Estimates from a network trained on simulations for known or invented materials:

formula	symmetry	functional	remark	estimated least direct gap [eV]
monoclinic Li₄MnSi₂O₇	#8	ML-r²SCAN+U	-	3.9
monoclinic Sr₃Ca₃Zn₄S₁₀ (strontium calcium zinc sulfide)	#5	ML-r2SCAN meta-GGA	-	2.9
cubic Sr₂CoSbO₆	#225	ML-r2SCAN meta-GGA	-	1.1
monoclinic LiErTi₂O₆ (lithium erbium titanium oxide)	#15	ML-HSE06 hybrid DFT	4f levels left out	5.7